MgTi2O5(001)/LaCuO2(01-12) interface by ML-r2SCAN+rVV10 (remark: this method failed a lab check) → work of separation 1.17 J/m²
tetragonal FeNiSi2(101) slab (P4/mmm, #123) by ML-r2SCAN meta-GGA → surface energy 1.39 J/m2
triclinic Sc2Bi6Sb2Se14S (P-1, #2) by ML-HSE06 hybrid DFT → formation energy -0.67 eV/atom
Ru4Si3(001)/BaSi2O5(100) interface by ML-r2SCAN+rVV10 (remark: this method failed a lab check) → work of separation 0.65 J/m²
amorphous 40.8Ta2O5·33.8ZrO2·25.4TiO2 by ML-r2SCAN with HSE06's shift (remark: a learned potential made the glass; this method failed a lab check) → estimated Tauc gap 4.45 eV
Ir2Si/GaSb(110) by ML-r2SCAN with HSE06 band edges (remark: this method failed a lab check) → electron barrier 0.31 eV
AgCuP2O6 (C2/c) by ML-r2SCAN meta-GGA → shear modulus 16.4 GPa
rhombohedral RbRhSe2 (R-3m, #166) by ML-r2SCAN meta-GGA → electron effective mass 0.36 m_e